Values estimated by a neural network for real and hypothetical materials.

BiSrMn in C2/m, no. 12 / ML-r2SCAN+rVV10 / interband contribution to ε_2 at 3 eV: 12.8
HoIn in P4/mmm, no. 123 / ML-r2SCAN / interband contribution to ε_2 at 3 eV: 13.8
SrIr₃Si₇ in R3̄c, no. 167 / ML-r2SCAN / interband contribution to ε_2 at 3 eV: 17.1
ordered Nb₃FeSi₀.₂₅Ge₀.₇₅Ru in Pmma, no. 51 / ML-r2SCAN / interband contribution to ε_2 at 3 eV: 22.7
Au₅In₂Ge in P1, no. 1 / ML-r2SCAN / interband contribution to ε_2 at 3 eV: 8.6
BaZn₉Al₃ in C2/m, no. 12 / ML-r2SCAN / interband contribution to ε_2 at 3 eV: 12.8
PtAu2Mg2 in Pmmn / ML-r2SCAN / interband contribution to ε_2 at 3 eV: 8.0
NiRhC2 in Pmc21 / ML-r2SCAN / interband contribution to ε_2 at 3 eV: 15.3